## In4CoSc5 [P4/mmm]
ML-r2SCAN results
bulk modulus: 76 GPa